Estimates for ideal, clean interfaces

compound & theory & remark & result \\
\hline
W2B(211) [I4/mcm] on top of AgLaOS(001) [P4/nmm] & ML-estimated r²SCAN+rVV10 & this method failed a lab check: work of separation & work per unit area to separate the interface into two free surfaces 2.29 J m⁻² \\
TbZn(100) [Pm-3m] on top of PrHg(110) [Pm-3m] & ML-estimated r²SCAN+rVV10 & - & work per unit area to separate the interface into two free surfaces 2.39 J m⁻² \\
Mo3Ga(100) [Pm-3n] on top of SrY2O4(001) [Pnma] & ML-estimated r²SCAN+rVV10 & this method failed a lab check: work of separation & work per unit area to separate the interface into two free surfaces 1.7 J m⁻² \\
Zr(0001)/NaF(110) interface & ML-estimated r²SCAN+rVV10 & this method failed a lab check: a work of adhesion's change between two substrates & reversible work per unit area to separate the interface into two free surfaces 1.01 J m⁻² \\
Ta4N5(100) [I4/m] on top of Ba2ZnAs2(010) [Ibam] & ML-estimated r²SCAN+rVV10 & this method failed a lab check: work of separation & work per unit area to separate the interface into two free surfaces 1.11 J m⁻² \\
SrAg5(0001) [P6/mmm] on top of Mo2N(101) [I41/amd] & ML-estimated r²SCAN+rVV10 & - & work per unit area to separate the interface into two free surfaces 2.7 J m⁻² \\
Be(0001)/4H-type SiC(11−20) interface & ML-estimated r²SCAN+rVV10 & this method failed its lab check & reversible work per unit area to separate the interface into two free surfaces 2.45 J m⁻² \\
ZnTe(111)A [F-43m] on top of Ge2Sb2Te5(0001) [P-3m1] & ML-estimated r²SCAN+rVV10 & - & work per unit area to separate the interface into two free surfaces 0.33 J m⁻² \\
TiSi(210) [Pnma] on top of V3B4(001) [Immm] & ML-estimated r²SCAN+rVV10 & - & work per unit area to separate the interface into two free surfaces 3.9 J m⁻² \\
TbMg(100) [Pm-3m] on top of ScGe(111) [Cmcm] & ML-estimated r²SCAN+rVV10 & - & work per unit area to separate the interface into two free surfaces 2.26 J m⁻² \\
Sb2Te(0001) [P-3m1] on top of YGe(111) [Cmcm] & ML-estimated r²SCAN+rVV10 & - & work per unit area to separate the interface into two free surfaces 0.83 J m⁻² \\
Cu(100) [Fm-3m] on top of Ta5B6(010) [Cmmm] & ML-estimated r²SCAN+rVV10 & - & work per unit area to separate the interface into two free surfaces 4.76 J m⁻² \\
WB2(0001) [P63/mmc] on top of ScSi(111) [Cmcm] & ML-estimated r²SCAN+rVV10 & - & work per unit area to separate the interface into two free surfaces 4.02 J m⁻² \\
CdTe(100) [F-43m] on top of FeF2(001) [P42/mnm] & ML-estimated r²SCAN+rVV10 & - & work per unit area to separate the interface into two free surfaces 0.73 J m⁻² \\
P63/mcm Hf5Ge3(0001) on F-43m BeTe(111)B & ML-estimated r²SCAN+rVV10 & this method failed a lab check: work of separation & work per unit area to separate the interface into two free surfaces 1.94 J m⁻² \\
Cu3Sn(100) [Pmmn] on top of Pt2Te3(0001) [R-3m] & ML-estimated r²SCAN+rVV10 & - & work per unit area to separate the interface into two free surfaces 0.71 J m⁻² \\